Estimates, from a fitted model

Columns: ML-estimated forbidden gap [eV]; ML-estimated melting point [K]; ML-estimated polycrystalline Young's modulus [GPa]; ML-estimated dielectric constant; ML-estimated room-temperature thermal conductivity [W m⁻¹ K⁻¹]
Ga0.99In0.01Sb | 0.68 952 80 15.7 20
NH4Be2AlO3Cl2 | 6.88 865 60 5.1 2.6
In0.08Ga0.92Se | 1.99 1171 47 10.0 7.4
LiSn2As1.2P1.8 | 1.13 878 63 14.0 3.2
Ti2Sr3S5F4 (I4/mmm, tetragonal) | 1.60 1374 90 32.8 1.4
Sn2SbSe0.32S1.68I3 | 1.57 676 25 34.9 0.48
NaCaCO3F (P-6m2, hexagonal) | 6.77 1347 67 10.5 2.6
TaScO4 | 5.13 2316 230 23.4 5.1
Li0.98Cs0.02Cl | 9.10 849 48 11.7 2.9
PdK2P2S6 | 2.14 809 21 7.7 1.2
KBe2BCl0.4O3F1.6 | 8.19 1222 80 5.0 3.0
Ba3Cr4P6O24 | 2.99 1625 90 8.8 2.9
Ca3Bi0.2Te0.8N | 1.50 1778 100 19.5 1.8
SnTe0.3S0.7 | 0.80 974 45 46.3 0.74
Zn3Cs2Te4 | 2.71 1161 31 9.9 0.76
Sb1.3Cr0.7Te3 | 0.13 892 48 64 0.9
KDySe4 | 1.68 1201 47 11.5 1.2
SnCdSb2 | 0.09 679 48 17.2 3.4
NaF0.02I0.98 | 5.80 911 22 7.1 1.4
NaAl(WO4)2 (P2/c) | 4.06 1360 140 12.7 2.8
CrPr3S6Cl3 | 1.38 1327 65 13.4 1.0
Ga0.1In0.9As | 0.48 1143 73 15.1 9
In0.75Ga0.25N | 1.29 1713 170 12.0 32
OsMgCa2O6 | 0.72 1896 170 15.8 3.4